Estimated by a model fitted to DFT

- tetragonal MoSi2(101) on a tetragonal K2HgO2(001) substrate: surrogate r²SCAN+rVV10 (remark: this method failed a lab check: work of separation) ideal work of separation 0.72 J/m²
- orthorhombic Ir3Si4(100) on an orthorhombic SrNbO3(010) substrate: surrogate r²SCAN+rVV10 ideal work of separation 2.18 J/m²
- tetragonal Pd4Se(100) on a tetragonal SmSF(001) substrate: surrogate r²SCAN+rVV10 (remark: this method failed a lab check: work of separation) ideal work of separation 1.7 J/m²
- pyrochlore Bi2Ir2O7(111) on a tetragonal MoO2(100) substrate: surrogate r²SCAN+rVV10 ideal work of separation 1.13 J/m²
- hexagonal Mg(0001) on a trigonal SrMg2Bi2(10-11) substrate: surrogate r²SCAN+rVV10 (remark: this method failed a lab check: work of separation) ideal work of separation 0.62 J/m²
- Pm-3m YAg(110) on P4/mbm Hf3Ge2(110): surrogate r²SCAN+rVV10 ideal work of separation 3.2 J/m²
- hexagonal Sm(0001) on a hexagonal Ru7B3(0001) substrate: surrogate r²SCAN+rVV10 ideal work of separation 4.58 J/m²
- Zr(0001) on Pd2Si(11−21) (Fe2P structure): surrogate r²SCAN+rVV10 (remark: this method has passed no lab check, and failed one on pairs that react) ideal work of separation 3.86 J/m²
- F-43m InSb(110) on Pnnm InS(100): surrogate r²SCAN+rVV10 ideal work of separation 0.33 J/m²
- Au(111) on TaN-ended Ta2N(10−11) (ε-Fe2N structure): surrogate r²SCAN+rVV10 (remark: this method has passed no lab check, and failed one on pairs that react) ideal work of separation 2.54 J/m²
- NaCl-type NaH(100) on an orthorhombic LiC(101) substrate: surrogate r²SCAN+rVV10 ideal work of separation 0.46 J/m²
- rhombohedral B13C2(0001) on a fcc Rh(111) substrate: surrogate r²SCAN+rVV10 ideal work of separation 5.19 J/m²
- hexagonal NbB2(10-11) on a NaTl-type LiGa(111) substrate: surrogate r²SCAN+rVV10 ideal work of separation 1.63 J/m²
- hexagonal PdTe(10-11) on a cubic NaCl(100) substrate: surrogate r²SCAN+rVV10 (remark: this method failed a lab check: work of separation) ideal work of separation 0.23 J/m²
- Pm-3m ScPd3(111) on P42/mnm SnO2(101): surrogate r²SCAN+rVV10 (remark: this method failed a lab check: work of separation) ideal work of separation 2.46 J/m²
- orthorhombic perovskite SrRuO3(100) on a cubic CdSe(110) substrate: surrogate r²SCAN+rVV10 (remark: this method failed a lab check: work of separation) ideal work of separation 0.97 J/m²
- P213 CoSi(111) on Pm-3m ZrIr3(111): surrogate r²SCAN+rVV10 ideal work of separation 4.26 J/m²
- tetragonal TaP(101) on a hexagonal Sc5Ge3(10-10) substrate: surrogate r²SCAN+rVV10 ideal work of separation 3.27 J/m²
- orthorhombic Hf3AlN(021) on an orthorhombic CsCuO(100) substrate: surrogate r²SCAN+rVV10 (remark: this method failed a lab check: work of separation) ideal work of separation 1.6 J/m²
- B2 TbMg(110) on a cubic V3Si(110) substrate: surrogate r²SCAN+rVV10 ideal work of separation 2.9 J/m²
- tetragonal AlInAs2(100) [zincblende (110)] on an orthorhombic Ca2SnO4(010) substrate: surrogate r²SCAN+rVV10 ideal work of separation 2.11 J/m²
- fcc Pd(100) on a MAX-phase Zr2InN(10-10) substrate: surrogate r²SCAN+rVV10 ideal work of separation 3.32 J/m²
- cubic YSe(100) on a cubic ScAs(100) substrate: surrogate r²SCAN+rVV10 ideal work of separation 1.41 J/m²
- hexagonal NiSb(0001) on a hexagonal YB2(11-20) substrate: surrogate r²SCAN+rVV10 ideal work of separation 3.51 J/m²
- Pm-3m Pd3Sn(110) on P4/nmm BiOBr(001): surrogate r²SCAN+rVV10 (remark: this method failed a lab check: work of separation) ideal work of separation 0.82 J/m²
- Pm-3m YZn(110) on P63/mmc NiSb(0001): surrogate r²SCAN+rVV10 ideal work of separation 3.3 J/m²
- I4/mcm Mo5Si3(100) on Fm-3m NaH(100): surrogate r²SCAN+rVV10 (remark: this method failed a lab check: work of separation) ideal work of separation 1.39 J/m²
- Cmcm NiB(010) on I-43d Bi4Ge3O12(110): surrogate r²SCAN+rVV10 (remark: this method failed a lab check: work of separation) ideal work of separation 1.12 J/m²
- rhombohedral MoB2(10-14) on a tetragonal WSi2(110) substrate: surrogate r²SCAN+rVV10 ideal work of separation 3.35 J/m²
- tetragonal Ta2Ni(110) on a fcc Cu(110) substrate: surrogate r²SCAN+rVV10 ideal work of separation 4.26 J/m²
- orthorhombic PtSi(011) on an InSe(0001) [P6_3/mmc] substrate: surrogate r²SCAN+rVV10 (remark: this method failed a lab check: work of separation) ideal work of separation 0.44 J/m²
- Ir(111) bonded to Sr-terminated orthorhombic perovskite-structured SrZrO3(010): surrogate r²SCAN+rVV10 (remark: this method failed a lab check: a work of adhesion's change between two substrates) ideal work of separation 1.11 J/m²